Machine-learning estimates, not calculations

Compound  Symmetry  Case  Functional  Remark  (+1/0) donor level above the valence band [eV]
monoclinic HfO2  P21/c  La on Hf's site next to interstitial F  ML-estimated DFT-HSE06  shallow levels aren't counted  0.41